Compound; Space group; Case; Method; Remark; Result
MgO-SiO2-TiO2 glass (47 mol% SiO2 and 5 mol% TiO2, balance MgO); -; -; ML-r²SCAN; a learned potential made the glass; formation energy per atom -2.94 eV atom⁻¹
MgW2C3; C2/m, no. 12; (31-1) surface; ML-r²SCAN; -; E_vac − EF 3.93 eV
Ba4Ga6O13; I-43m, no. 217; (110) surface; ML-r²SCAN; -; VBM depth below vacuum 4.37 eV
Zr2I3Br; Pmn2_1, no. 31; (120) surface; ML-r²SCAN+D4; -; surface formation energy 0.21 J/m²
YMoO4I; P4/nmm, no. 129; -; ML-HSE06; -; optical dielectric constant 3.95
titanium disilicide; Fddd, no. 70; (311) surface; ML-RPBE; -; oxygen adsorption energy calculated with the RPBE functional -1.49 eV
K2Fe(AsO4)2; P-3, no. 147; -; ML-HSE06, on the structure from r²SCAN+U; -; optical dielectric constant 3.26
Li3Zn2SbO6; C2/m; N on O's site; ML-HSE06; further charges may be stable; transition level ε(+/0) measured from the VBM 0.96 eV
YAl3C3; Pnma, no. 62; -; ML-HSE06; -; predicted band gap 0.71 eV
R-3 ZnSnF6(01-12) on P212121 BaSiO3(001); -; -; ML-r²SCAN+rVV10 with HSE06 band edges; -; valence band lineup (film measured from the substrate) -2.86 eV
Zr2BC; C2/m, no. 12; (100) surface; an ML model of the study of adsorption in HSE06 (starting from r²SCAN's structures); -; DFT-HSE06 adsorption energy of atomic hydrogen -1.39 eV
Ca0.5Pb0.5HfO3/La0.5Y0.5LuO3 on BaSnO3(001); -; -; an ML model of a dielectric-dependent hybrid + SOC; this method failed a lab check; valence band lineup (first layer measured from the second layer) 0.49 eV
Mg4CdS5; P3m1, no. 156; -; ML-r²SCAN, quasi-harmonic to first order; -; mean linear thermal expansion coefficient at 300 K from r2SCAN 4.9 ppm/°C
cubic HoRh (100) on orthorhombic ZnCl2 (110); -; -; ML-r²SCAN+rVV10 with HSE06 band edges; "this method failed a lab check; 4f levels left out"; ΦBn 1.13 eV
LuW deposited on a-Al2O3; -; -; ML-r²SCAN; "a learned potential made the glass; this method failed a lab check"; effective work function (EWF) 3.42 eV
Si0.86Bi0.14OxNy glass (N/(N+O) = 0.33); -; -; ML-r²SCAN+rVV10; a learned potential made the glass; formation energy per atom -2.11 eV atom⁻¹
Co2Rh4Ir5; C2/m, no. 12; -; ML-r²SCAN; -; predicted band gap 0.00 eV
magnesium orthosilicate; Fd-3m, no. 227; point defect N_O; ML-HSE06; further charges may be stable; transition level ε(0/-) measured from the VBM 3.32 eV
Ge0.57Ga0.43OxNy glass (N/(N+O) = 0.35); -; -; ML-r²SCAN with HSE06's shift; "a learned potential made the glass; this method failed a lab check"; predicted Eg (Tauc) 3.27 eV
Co2Ni3B6Pd3Au3; R3m, no. 160; -; ML-r²SCAN; -; electron-phonon resistivity at 300 K 19.2 μΩ-cm
cubic Ag (111) on a TlAlSe2 (110) (I4/mcm) substrate; -; -; ML-r²SCAN+rVV10; this method failed a lab check; interface separation energy 0.55 J/m²
tetragonal Co2B (110) on orthorhombic YF3 (101); -; -; ML-r²SCAN+rVV10 with HSE06 band edges; this method failed a lab check; ΦBn 3.49 eV
BaRhPdSn2; P4/nmm, no. 129; -; ML-r²SCAN; -; shear modulus μ 28.0 GPa
YbGe2Al2; I4/mmm, no. 139; (103) surface; ML-r²SCAN; -; surface formation energy 0.70 J/m²